Approximate values: calculated results with some random noise added.

The predicted E_bind for neutral defects (positive means attraction) for As on Si's site next to Hf on Si's site in alpha-quartz SiO2 (P3221), using approximate HSE, is 0.6 eV.
We consider the C_i-Ti_Si complex in 4H-SiC, for which the approximate HSE E_bind for neutral defects (positive means attraction) is 1.44 eV.
Based on approximate HSE, the E_bind for Fermi energy at the valence band edge (positive means attraction) for the H_i-Nb_Mo complex in 2H-MoS2 (P6_3/mmc, No. 194) is estimated at about 0.98 eV.
Approximate HSE06 + SOC predicts the valence band offset E_v(CdS0.875Te0.125) − E_v(MgS0.4375Se0.5625) for the CdS0.875Te0.125/MgS0.4375Se0.5625 interface, strained to InP (001) to be 0.81 eV.
